Crystal  Space group  Theory  Energy of formation [eV/atom]
Mg3TiO5  Pnma  ML-DFT (r2SCAN)  -3.08